Surrogate-model predictions for possibly hypothetical materials (not first-principles results):

1. Zn in Ni at 750 K: ML-r2SCAN meta-GGA grain-boundary segregation free energy ΔG_seg -0.17 eV
2. Y solute in hcp Co at 800 K: ML-r2SCAN meta-GGA grain-boundary segregation free energy ΔG_seg -1.35 eV
3. Au with Pb in solid solution (550 K): ML-r2SCAN meta-GGA grain-boundary segregation free energy ΔG_seg -0.48 eV
4. Hf in Ru at 750 K: ML-r2SCAN meta-GGA grain-boundary segregation free energy ΔG_seg -0.46 eV
5. Ta with O in solid solution (850 K): ML-r2SCAN meta-GGA grain-boundary segregation free energy ΔG_seg -1.32 eV
6. Ru in Co at 500 K: ML-r2SCAN meta-GGA grain-boundary segregation free energy ΔG_seg -0.23 eV
7. B in Ir at 600 K: ML-r2SCAN meta-GGA grain-boundary segregation free energy ΔG_seg -1.67 eV
8. Al with Na in solid solution (550 K): ML-r2SCAN meta-GGA grain-boundary segregation free energy ΔG_seg -0.81 eV
9. Al with Zr in solid solution (900 K): ML-r2SCAN meta-GGA grain-boundary segregation free energy ΔG_seg -0.42 eV
10. H in Al at 400 K: ML-r2SCAN meta-GGA grain-boundary segregation free energy ΔG_seg -0.23 eV
11. In in Rh at 700 K: ML-r2SCAN meta-GGA grain-boundary segregation free energy ΔG_seg -0.53 eV
12. Bi in Pd at 400 K: ML-r2SCAN meta-GGA grain-boundary segregation free energy ΔG_seg -0.46 eV
13. Au in Cu at 850 K: ML-r2SCAN meta-GGA grain-boundary segregation free energy ΔG_seg -0.32 eV
14. W with Zn in solid solution (700 K): ML-r2SCAN meta-GGA grain-boundary segregation free energy ΔG_seg -0.90 eV
15. Cu with Re in solid solution (700 K): ML-r2SCAN meta-GGA grain-boundary segregation free energy ΔG_seg -0.26 eV
16. Ta with O in solid solution (500 K): ML-r2SCAN meta-GGA grain-boundary segregation free energy ΔG_seg -1.40 eV
17. Al in Ru at 750 K: ML-r2SCAN meta-GGA grain-boundary segregation free energy ΔG_seg -0.36 eV
18. Ag with Br in solid solution (900 K): ML-r2SCAN meta-GGA grain-boundary segregation free energy ΔG_seg -0.49 eV
19. Cu with Se in solid solution (500 K): ML-r2SCAN meta-GGA grain-boundary segregation free energy ΔG_seg -0.83 eV
20. Cu with Te in solid solution (650 K): ML-r2SCAN meta-GGA grain-boundary segregation free energy ΔG_seg -0.94 eV
21. Al with P in solid solution (900 K): ML-r2SCAN meta-GGA grain-boundary segregation free energy ΔG_seg -0.56 eV
22. Ti with Ni in solid solution (900 K): ML-r2SCAN meta-GGA grain-boundary segregation free energy ΔG_seg -0.63 eV
23. Mn in W at 900 K: ML-r2SCAN meta-GGA grain-boundary segregation free energy ΔG_seg -0.62 eV
24. Ru with C in solid solution (850 K): ML-r2SCAN meta-GGA grain-boundary segregation free energy ΔG_seg -1.04 eV